Surrogate-model predictions for real and hypothetical materials (not simulated directly)

Q: What does ML-r2SCAN give for the interface between W3Cu and a-ZrO2, with 7 O/nm² at the interface (remark: a learned potential made the glass; this method failed a lab check)?
A: The EWF is 4.48 eV.

Q: What does ML-r2SCAN give for Ti5PdZn2 (I4/mmm)?
A: The Drude plasma frequency is 2.90 eV.

Task: estimate the ML-HSE06 result for the (0001) surface of Y6SeO12 (R-3) (from the bulk band edges).
Answer: E_vac − E_VBM 7.11 eV

Q: What does ML-r2SCAN give for the V–La exchange defect in LaTiVO6 (Pna21) (charge: 0)?
A: The defect formation energy E_form of a closely spaced antisite pair is 3.82 eV.